# Properties predicted by machine learning for possibly hypothetical materials (not simulated directly)

formula, symmetry, case, method, remark, result
Ba6Sm2In2Rh2S15, R-3c, -, ML-r2SCAN+rVV10, -, bulk modulus K 59 GPa
InSiPS, Cmc2_1, "In monovacancy (V_In), in the growth that favours it most", ML-r2SCAN+rVV10 with HSE06 band edges, further charges may be stable, defect formation energy E^f for a mid-gap Fermi level 1.0 eV
Y3AlSe6, Cmc2_1, "antisite Y on the Al sublattice (Y_Al), in the growth that favours it most", ML-r2SCAN+rVV10 with HSE06 band edges, further charges may be stable, defect formation energy E^f for a mid-gap Fermi level 1.1 eV
K6LiZnPO7, I-42d, antisite P on the Li sublattice (P_Li), ML-HSE06, further charges may be stable, (0/+1) donor level above the valence band 3.4 eV
Sr3SF3, R-3, -, ML-r²SCAN, -, me* 1.3 m_e
single-layer Sb2Te3 contacted by Sb (01-12), -, -, ML-r2SCAN+rVV10 with HSE06 band edges, this method failed a lab check, Schottky barrier height for electrons -0.2 eV
CaSc2O4, Fd-3m, "(311) surface, from the bulk band edges", ML-HSE06, -, ionization potential (IP) 6.1 eV
BaNb2P2O11, P2/m, "Ba_i migration, ion charge: 3, path: the easiest", ML-HSE06 on a learned potential's paths, -, migration energy 2.3 eV
ZrVSi, Amm2, -, ML-r²SCAN, -, intraband plasma frequency 2.2 eV
interface between TiSi and a-SiO2, -, -, ML-r²SCAN, a learned potential made the glass, unrelaxed work of separation 1.2 J m-2
Sb3PS6, Pmn2_1, -, ML-r2SCAN+rVV10, -, formation energy per atom -0.3 eV atom⁻¹
Fr2GeB4O9, C2, -, ML-r2SCAN and HSE06, -, low-frequency dielectric constant 6.3
Cd4TeSe3, P2_1/m, -, ML-HSE06, -, electronic dielectric constant 6.4
YTa(AsO4)2(SO4), Cc, -, ML-r²SCAN, -, formation energy per atom -2.1 eV atom⁻¹
SrZn2S3, Pmn21, temperature: 300, ML-r²SCAN, -, r2SCAN-BTE orientationally averaged lattice thermal conductivity at 300 K in the isotopically pure limit 2.4 W m⁻¹ K⁻¹
I4/mcm Hf2Ge(101) on Cmc21 BaMgF4(010), -, -, ML-r2SCAN+rVV10, this method failed a lab check, work of separation W_sep 0.8 J m-2